Machine-learned estimates follow: all values approximate what the named method would give, and none is a calculation or measurement. Some random noise has been added.

According to ML-HSE06 hybrid DFT, the binding energy (neutral pair from neutral constituents, positive means attraction) for a complex of Zn on the Ge site and an interstitial Zn atom in zinc-blende Si<sub>0.5</sub>Ge<sub>0.5</sub> (ordered arrangement of the alloy atoms) equals 2.1 eV.
The ML-HSE06 hybrid DFT binding energy (positive if they attract) (between neutral defects) for Br on Ge's site next to N on Ge's site in diamond-cubic Ge (Fd-3m) is 2.4 eV.
The value we adopt for the ML-r2SCAN meta-GGA segregation energy (final minus initial energy as the dopant leaves the semiconductor interior for the best interface site) of the La/Ge (001) interface with substitutional Be on the Ge site (remark: an idealized interface) is -1.4 eV.
When an extra Li atom between lattice sites at the In/SiGe (001) interface (remark: an idealized interface) is treated with ML-r2SCAN meta-GGA, the best-site segregation energy is -0.7 eV.
Density functional theory with ML-HSE06 hybrid DFT puts the binding energy Eb (neutral pair from neutral constituents, energy cost of separating the pair) for a pair made of a substitutional Co dopant and a substitutional Cl dopant in diamond cubic silicon (#227) at 1.66 eV.
Turning to the In vacancy paired with S substituting for O in IGZO (P2/m, monoclinic, alloy with ordered site occupancy), the ML-HSE06 hybrid DFT binding energy of the complex (neutral defects, energy cost of separating the pair) amounts to about 2.9 eV.
